Within ML-r²SCAN, the (010) Ti3Nb7 surface (C2/m) is found to have a work function of 4.55 eV. the (115) YScIn2 surface (P4/mmm) was studied in ML-r²SCAN, where its work function equals 3.67 eV.